Surrogate-model predictions

[ML-estimated HSE06] crystalline InGaZnO4, with Ga and Zn ordered in rows, silver atom occupying a gallium site paired with beryllium substituting for zinc (remark: shallow levels aren't counted): -1/-2 ionization level above the VBM = 1.61 eV
[surrogate HSE06] quartz-type GeO2, Mg on Ge's site next to W on Ge's site (remark: shallow levels aren't counted): thermodynamic charge transition level (+1/0) from the valence band = 1.62 eV
[estimated HSE06] α-Al2O3, single Ni interstitial next to one Re atom in place of a host Al atom (remark: shallow levels aren't counted): location of ε(+1/0) above the valence band edge = 4.56 eV
[surrogate HSE06] HfSiO4 (space group I41/amd), Ti-on-Hf substitution and Be on the Si sublattice on neighbouring sites (remark: shallow levels aren't counted): -2/-3 ionization level above the VBM = 4.8 eV
[estimated HSE06] C-type Y2O3, substitutional Li on the Y sublattice next to Zr on the Y site (remark: shallow levels aren't counted): (+1/0) level measured from the valence band maximum = 1 eV
[ML-predicted HSE06] rutile SnO2, Al occupying one Sn site immediately neighbouring one Ge atom in place of a host Sn atom (remark: shallow levels aren't counted): thermodynamic charge transition level (0/-1) from the valence band = 0.97 eV
[surrogate HSE06] diamond cubic Si (space group Fd-3m), Ag on Si's site next to interstitial Si (remark: shallow levels aren't counted): thermodynamic charge transition level (0/-1) from the valence band = 1.04 eV
[estimated HSE06] zinc-blende InP, In monovacancy adjacent to Ta occupying one In site (remark: shallow levels aren't counted): thermodynamic 0/-1 level above the valence band = 0.49 eV